Properties predicted by machine learning for real and hypothetical materials (not calculations):

At the ML-r2SCAN meta-GGA level, SrZn2Ge2O7 (Imm2) shows an electron Fröhlich coupling constant of 2.20.